ML-r2SCAN meta-GGA gives amorphous Mo$_{0.56}$Ni$_{0.37}$Co$_{0.07}$ (remark: a learned potential made the glass) a mean coordination number of 12.

ML-r2SCAN+U+rVV10 predicts that P$_{12}$H$_{24}$Sn$_{2}$MgN$_{6}$O$_{24}$ in P$\bar{1}$ has a density ρ of 2.5 g/cm3.

ML-r2SCAN+rVV10 gives the (010) surface plane of Ba$_{2}$La$_{7}$GaPd$_{6}$S$_{15}$O$_{5}$ in C2/c a predicted surface band gap of 0.8 eV.

ML-r2SCAN+U gives Ba2Co(SeO3)2Cl2 in Pnnm a predicted bandgap volume deformation potential α$_{V}$ of 0.7 eV.

ML-DD-RSH-CAM predicts that the hydrogen interstitial in Sr$_{2}$Bi$_{2}$O$_{7}$ in Imma (remark: further charges may be stable) has a donor ionization energy (+/0) of 0.2 eV.

ML-r2SCAN+rVV10 predicts that Ca3GeO in Pnma has a C$_{66}$ of 52 GPa.

ML-r2SCAN+rVV10 gives C$_{18}$H$_{34}$ZnN$_{4}$O$_{14}$ in P$\bar{1}$ a CB1–CB2 separation of 0.1 eV.

ML-r2SCAN+rVV10 gives La5RuBi2 in Pnma a density ρ of 7.9 g/cm3.

ML-r2SCAN meta-GGA predicts that Cr3Pt in Pm-3n has a reflectance trough wavelength of 523 nm.

ML-r2SCAN+rVV10 gives CsSn3Cl8 in C2/m a hole effective mass along the c axis of 5 mₑ.

ML-r2SCAN+U predicts that BaFe$_{4}$V$_{2}$O$_{12}$ in Immm has an energy of the lowest non-ferromagnetic order relative to the ferromagnetic state of -157 meV per magnetic atom.

ML-r2SCAN+rVV10 shifted to the HSE06 gap predicts that CsDyBeInCl$_{7}$ in C2/m has a 589 nm refractive index of 1.8.

ML-r2SCAN meta-GGA gives Mg$_{2}$GeCuGa$_{4}$ in Amm2 a C$_{66}$ of 32 GPa.

ML-r2SCAN+rVV10 predicts that AlSe6Cl3 in R-3c has a Poisson's ratio of 0.31.

ML-r2SCAN meta-GGA predicts that U$_{5}$Ag$_{2}$Sn$_{3}$Pd$_{6}$Au$_{4}$ in P$\bar{6}$m2 has an average interband contribution to Im(ε) in the 800–2500 nm range of 42.

ML-r2SCAN, against HSE06's band edges gives a lithium dopant on a zinc site in Mg$_{8}$ZnN$_{6}$ in P6$_{3}$/mcm a depth of the defect's deepest level from the nearer band edge of 0.8 eV.